Throughout this document, values are a machine-learned model's estimates of what the named functional would produce, not calculations or measurements. Some random noise has been added.

The surrogate DFT-HSE06 result for the total complex binding energy (summed formation energies of the neutral constituents minus that of the neutral cluster) of a monovacancy with two P and two In substituted in its first shell in germanium is 4.6 eV.
The surrogate DFT-HSE06 result for the binding energy (positive if they attract) (between neutral defects) of interstitial Pt next to interstitial Zr in diamond cubic Si (Fd-3m) is about 0.99 eV.
For the cumulative binding energy for a vacancy decorated with one In and three S on adjacent substitutional sites in α-germanium (remark: all defects neutral), the surrogate DFT-HSE06 value is 6.7 eV.
The entry for Al(001) in contact with C40-structured TaSi2(11-21) across an interface containing 9.6e14 atoms/cm² of oxygen (remark: not checked against measurements) records the surrogate DFT-r2SCAN relaxed adhesion energy (work per area to split the interface, minimized over which surface keeps the impurity) as about 0.6 J m-2.
The surrogate DFT-HSE06 value of the incremental binding energy (separate cluster and interstitial minus the combined complex, all neutral) for the defect in germanium (Ge) made by adding the tungsten interstitial to a vacant site bordered by two Sn in substitutional positions is 2.38 eV.
This section concerns the vacancy-centred TeSb3V cluster in diamond cubic Si (Fd-3m), whose cluster binding energy (isolated neutral vacancy and dopants minus the neutral cluster) in surrogate DFT-HSE06 is 7.8 eV.
Here the binding energy (positive if they attract) (between neutral defects) for a Br–Br defect pair (Br_S–Br_S) in 2H-tungsten(IV) sulfide (P6_3/mmc, no. 194) is given by surrogate DFT-HSE06 as 0.27 eV.
For a system consisting of α-germanium containing an extra chlorine atom between lattice sites attached to the vacancy-dopant cluster Si2V, the surrogate DFT-HSE06 neutral-interstitial binding energy is 3.0 eV.
The binding energy of the complex (neutral defects, > 0 is attractive) for substitutional Cr on the Ge site adjacent to a Co interstitial in zinc-blende Si0.5Ge0.5 (F-43m, an ordered alloy), according to surrogate DFT-HSE06, is 1.95 eV.
Estimated relaxed separation energy per unit area for CuAu(101) on anti-CdI2-structured Nb2C(01-11) with 1.9e14 atoms/cm² of boron where the two meet (remark: this method has passed no lab check, and failed one on pairs that react) (surrogate r2SCAN+rVV10): 3.2 J m-2.
